Output of a DFT surrogate for known or invented materials (not calculations):

intermetallic Hf$_{2}$AuZn$_{16}$ (space group #160) by ML-r²SCAN → E$_{form}$ -0.18 eV/atom
manganese gallium oxide (Mn$_{2}$Ga$_{3}$O$_{8}$) (space group #29) by ML-r2SCAN+U → E$_{form}$ -2.04 eV/atom
calcium cadmium telluride (CaCdTe$_{2}$) (space group #33) by ML-r2SCAN+rVV10 → E$_{form}$ -1.04 eV/atom
Hf$_{6}$Zr$_{2}$Sc$_{12}$MnAl$_{2}$ (space group #139) by ML-r²SCAN → E$_{form}$ -0.05 eV/atom